Estimated by a model fitted to DFT

surrogate r²SCAN+rVV10 run on orthorhombic Y₄C₅(010)/hexagonal Ru(101̄0) interface finished: ideal work of separation (W_sep) = 3.93 J m⁻²
surrogate r²SCAN+rVV10 run on Fm-3m TaN(100) on I-42d AgAlTe2(110) (remark: this method failed a lab check: work of separation) finished: ideal work of separation (W_sep) = 1.02 J m⁻²
surrogate r²SCAN+rVV10 run on rhombohedral BaSnF₆(011̄2)/cubic LiCl(100) interface finished: ideal work of separation (W_sep) = 0.5 J m⁻²
surrogate r²SCAN+rVV10 run on body-centered cubic W(110)/cubic Y₂O₃(110) interface (remark: this method failed a lab check: work of separation) finished: ideal work of separation (W_sep) = 1.63 J m⁻²
surrogate r²SCAN+rVV10 run on Pm-3m KMgF3(100) on Cmc21 Rb2Se3(010) finished: ideal work of separation (W_sep) = 0.51 J m⁻²
surrogate r²SCAN+rVV10 run on face-centered cubic Pt(111)/cubic PtSn₂(111) interface finished: ideal work of separation (W_sep) = 2.62 J m⁻²
surrogate r²SCAN+rVV10 run on cubic RuS₂(100)/cubic CaS(100) interface finished: ideal work of separation (W_sep) = 1.03 J m⁻²
surrogate r²SCAN+rVV10 run on face-centered cubic Al(111)/SiO₂(100) (P4₁2₁2) interface (remark: this method failed a lab check: work of separation) finished: ideal work of separation (W_sep) = 2.04 J m⁻²
surrogate r²SCAN+rVV10 run on full-Heusler Co₂FeAl(111)/trigonal SrZn₂P₂(0001) interface (remark: this method failed a lab check: work of separation) finished: ideal work of separation (W_sep) = 3.04 J m⁻²
surrogate r²SCAN+rVV10 run on orthorhombic Mo₂C(101)/orthorhombic Cu₂GeTe₃(010) interface finished: ideal work of separation (W_sep) = 2.56 J m⁻²
surrogate r²SCAN+rVV10 run on orthorhombic CuSe₂(101)/face-centered cubic Al(100) interface finished: ideal work of separation (W_sep) = 1.97 J m⁻²
surrogate r²SCAN+rVV10 run on orthorhombic TiSi(110)/rhombohedral ZnSnF₆(011̄2) interface (remark: this method failed a lab check: work of separation) finished: ideal work of separation (W_sep) = 0.84 J m⁻²
surrogate r²SCAN+rVV10 run on hexagonal Sc₅Si₃(101̄0)/rhombohedral Ba₃As₂O₈(011̄2) interface (remark: this method failed a lab check: work of separation) finished: ideal work of separation (W_sep) = 1.35 J m⁻²
surrogate r²SCAN+rVV10 run on wurtzite CuI(101̄0)/cubic Y₂Ti₂O₇(100) interface finished: ideal work of separation (W_sep) = 0.56 J m⁻²
surrogate r²SCAN+rVV10 run on P63/mmc Sm(0001) on I4/mmm Pt2Si(101) finished: ideal work of separation (W_sep) = 3.63 J m⁻²
surrogate r²SCAN+rVV10 run on NaCl-type LiI(100)/hexagonal BN(0001) interface finished: ideal work of separation (W_sep) = 0.25 J m⁻²
surrogate r²SCAN+rVV10 run on cubic Laves phase MgCu₂(111)/tetragonal La₂O₂Te(102) interface (remark: this method failed a lab check: work of separation) finished: ideal work of separation (W_sep) = 0.98 J m⁻²
surrogate r²SCAN+rVV10 run on I41/amd Mo2N(101) on P4/nmm ThOTe(001) (remark: this method failed a lab check: work of separation) finished: ideal work of separation (W_sep) = 1.58 J m⁻²
surrogate r²SCAN+rVV10 run on body-centered cubic W(110)/monoclinic Bi₂In₄S₉(100) interface (remark: this method failed a lab check: work of separation) finished: ideal work of separation (W_sep) = 1.67 J m⁻²
surrogate r²SCAN+rVV10 run on trigonal SrMg₂Sb₂(0001)/trigonal CaO₂H₂(0001) interface finished: ideal work of separation (W_sep) = 0.58 J m⁻²
surrogate r²SCAN+rVV10 run on P63/mmc Re(0001) on Pm-3m YAg(110) finished: ideal work of separation (W_sep) = 3.33 J m⁻²
surrogate r²SCAN+rVV10 run on γ-Ni(100)/hexagonal YCu₅(101̄0) interface finished: ideal work of separation (W_sep) = 3.76 J m⁻²
surrogate r²SCAN+rVV10 run on α-B₆O(0001)/ilmenite-type CaSnO₃(0001) interface finished: ideal work of separation (W_sep) = 0.65 J m⁻²
surrogate r²SCAN+rVV10 run on hexagonal TaB₂(101̄1)/tetragonal Ba₂SnO₄(001) interface (remark: this method failed a lab check: work of separation) finished: ideal work of separation (W_sep) = 0.57 J m⁻²